# Learned estimates of DFT results (not first-principles results)

At the ML-r²SCAN+rVV10 shifted to the HSE06 gap level, C34H35Ti3O2 in P1 shows an ideal solar cell efficiency η (thickness L = 0.5 μm, direct absorption) of 4.0 %.

At the ML-r²SCAN+rVV10 shifted to the HSE06 gap level, BiK<sub>3</sub>Rb<sub>2</sub>I<sub>6</sub> in C2/m shows an ideal solar cell efficiency η (thickness L = 0.5 μm, direct absorption) of 2.0 %.

According to ML-r²SCAN shifted to the HSE06 gap, ZnLiKS<sub>2</sub> in I-4m2 has an ideal solar cell efficiency η (thickness L = 0.5 μm, direct absorption) of 0.4 %.

At the ML-r²SCAN+rVV10 shifted to the HSE06 gap level, AlLiP<sub>2</sub>O<sub>6</sub> in I222 shows an ideal solar cell efficiency η (thickness L = 0.5 μm, direct absorption) of 0.1 %.